Estimates, from a fitted model

ML-estimated Debye θ [K]
Na0.94Li0.06Bi = 130
PtH4SeN2O4 = 240
LaFe4Bi12 = 170
K0.92O0.08 = 110
CuRh2Se3.8Te0.2 = 190
Sr3Bi1.99Se0.01 = 160
CeVGa3 = 290
Nb0.93Ta0.07 = 260
La2Mn3Pd9P7 = 280
vanadium digermanide (VGe2) = 490
Cr2Bi2O7 = 370
CrSi0.1Sb1.9 = 280
CaRhAg = 250
ZrCoPd = 320
Zr3BeCoAg = 270
ZnTe6 (space group Pm-3m) = 160